Surrogate-model predictions

## HfO2 (Pca21), Sc on Hf's site next to Ta on Hf's site
surrogate DFT-HSE06 results
pair binding energy (positive = bound) for neutral pair from neutral constituents: 4.22 eV

## 4H-SiC (P63mc), Lu on Si's site next to interstitial F
ML-DFT-HSE06 results
remark: shallow levels aren't counted
donor level (0/+) below E_c: 2.54 eV